Estimates, from a fitted model

For each compound: ML-estimated lattice constant [Å]; ML-estimated Young's modulus [gigapascals]; ML-estimated formation energy [eV/atom]
AlH₉C₃ (space group P4₂/n) 10.6 15.4 -0.13
Rb₄Ge₂₃ (space group Pm3̄n) 11.3 78 -0.09
LiCaFeH₆ (space group P3̄1c) 6.07 92 -0.41
GeMn₂ (space group Fd3̄m) 6.25 136 -0.16
Fe0.4Co0.6 (space group Fm-3m) 3.54 207 -0.10
SrRhSn₄Si₂ (space group P4/mmm) 7.1 87 -0.41
TaTe (space group Pm-3m) 3.70 86 -0.22
Rb₄Si₂₃ (space group Pm3̄n) 10.4 125 -0.09
Ni3Bi (space group I4/mmm) 4.23 127 -0.01
Sr4SCl6 (space group P63mc) 9.6 45.1 -2.74
Gd3Tl5O12 (space group Ia-3d) 12.0 129 -2.00
TiFeSbO6 (space group P42/mnm) 4.60 264 -2.20
Nd₂BiCl₂ (space group I4/mmm) 4.90 53 -1.95
La4TmMg (space group F-43m) 9.2 41.8 -0.09
NiAsIr (space group P4/nmm) 3.45 172 -0.29
NbNaBe₄O₇ (space group P6₃mc) 5.49 226 -2.93
GdNiBi₀.₉₆As₀.₀₄ (space group F4̄3m) 6.5 118 -0.77
BiIr₄O₁₂ (space group Im3̄) 8.3 202 -0.82
AgF₁₃Sb₄ (space group I4/m) 10.2 28.6 -2.21
Co₇Mo₃ (space group I4̄3m) 6.18 288 -0.03
Ba2CoO2Cd2Se2 (space group I4/mmm) 4.25 75 -1.61
SnCdN₂ (space group I4̄2d) 5.18 134 0.06
SrCdPF (space group P4/nmm) 4.19 85 -1.96
CaO2 (space group I4/mmm) 3.53 134 -2.25